# Neural-network predictions for materials that may not exist

orthorhombic GaCl3 (001) [Fddd]
functional: ML-r²SCAN
surface energy per unit area: 0.0 J m⁻²

tetragonal ZnSrF4 (103) [I4_1/amd]
functional: ML-r²SCAN
surface energy per unit area: 0.5 J m⁻²